# Predictions of a model fitted to DFT

[ML-r²SCAN] hexagonal NdMgGa in P6̄2m: maximum Drude plasma frequency = 1.9 eV
[ML-r²SCAN with HSE06 band edges] orthorhombic Ba₅Si₂N₆ in P2₁2₁2₁, Mn on the Si site (MnSi) (remark: further charges may be stable): transition level ε(0/1-) measured down from the CBM = 0.9 eV
[ML-r²SCAN] tetragonal TiZrSi₂O₈ in I4̄m2: maximum longitudinal piezoelectric modulus e = 0.3 C/m²
[ML-r²SCAN+U] trigonal YScTeO₆ in P3̄1c: hole effective mass along the c axis = 4 mₑ
[ML-r²SCAN+rVV10] orthorhombic CsAg₂VSe₄ in Ama2: predicted E_g (direct) = 1.1 eV
[ML-r²SCAN+U] rhombohedral CaTi₂SiO₆ in R3: dE_g/dP = -8 meV/GPa
[ML-r²SCAN] hexagonal Sc₃Co₂ZnIn₃ in P6̄2m: modulus of elasticity = 120 GPa
[ML-r²SCAN] orthorhombic ScPr₄Au in Cmmm: R(633 nm) = 61 %
[ML-r²SCAN] MnGaSe2 in P3m1: elastic stiffness constant C13 = 24 GPa
[ML-HSE06] orthorhombic Y₂GeTe in Pmmn: bandgap calculated with spin–orbit coupling (SOC) = 0.0 eV
[ML-r²SCAN] ZrRuPtSn in F-43m: luminous transmittance of a 10 nm thick film = 21 %
[ML-r²SCAN] Ti18Co2Sn12Ir3Pd5 in P4/mmm: resistivity–mean free path product along the best axis = 19 ×10⁻¹⁶ Ω m²
[ML-r²SCAN] monoclinic GaBi₆RhO₁₂ in P2/m, neutral vacancy on the O sublattice (VO): change in net spin moment caused by a single vacancy = 0.00 μB
[ML-r²SCAN+rVV10] K (110)/Bi₂O₃ (1̄01) interface (remark: this method failed a lab check): θ_c = 9 degrees
[ML-r²SCAN] Ba2SrGeB6O14 in Pccm: electron polaron coupling constant α = 3.4
[ML-r²SCAN+rVV10] orthorhombic C₃H₁₀F₂N₂Pd in Pbcm: electron effective mass along c = 1.7 mₑ